Estimates, from a fitted model

For each compound: ML-estimated high-frequency dielectric constant; ML-estimated thermal conductivity λ [W/(m K)]; ML-estimated bulk modulus [gigapascals]
LiSbGeO$_{5}$ = 3.2 4.99 100
Zn$_{0.9}$Ni$_{0.1}$S = 5.6 4.16 73
K2Ca(SeO3)2 = 2.9 1.67 37
CaAu$_{2}$Se$_{4}$ = 10 1.12 39
SmClO$_{3}$ = 3.2 1.56 55
Sb$_{1.9}$Cl$_{0.1}$Te$_{3}$ = 43 1.01 35
HoTcBr$_{7}$ = 4.2 0.76 13
ZrAlF$_{7}$ = 2.2 4.62 80
In$_{11}$Y$_{5}$O$_{24}$ = 3.9 8.4 170
Ho$_{2}$Fe$_{3}$Cu$_{2}$BiO$_{11}$ = 5.6 2.63 140
Ba$_{2}$Na$_{3}$Nb$_{2}$Ni$_{3}$F$_{23}$ = 2.2 1.26 46
InAl$_{2}$N$_{3}$ = 4.7 20.2 180
LiNiN = 7.4 18.0 78
Rb$_{2}$BeFeF$_{7}$ = 2.0 1.91 38
Sc$_{4}$Fe$_{3}$TeS$_{8}$ = 9 2.22 68
Tl$_{2}$SnSi$_{3}$O$_{9}$ = 3.2 1.94 90